Machine-learning estimates, not calculations

surrogate HSE06 hybrid DFT run on ferroelectric orthorhombic HfO2, C–P defect pair (C(i)–P(Hf)) finished: binding energy for P(Hf)^{-} + C(i)^{2-} → (P(Hf)–C(i))^{3-} (energy released on pairing) = 1.8 eV